Ti(0001) on TaN-ended Ta2N(−12−11) (ε-Fe2N structure) | ML-r2SCAN+rVV10 (remark: this method failed a lab check) | reversible work per unit area to separate the interface into two free surfaces 4.68 J/m²